Estimated by a model fitted to DFT

1. hexagonal GaN, Cl_i-Ga_i complex: ML-predicted HSE06 binding energy (positive if they attract) (Fermi level at the conduction band's bottom) 1.29 eV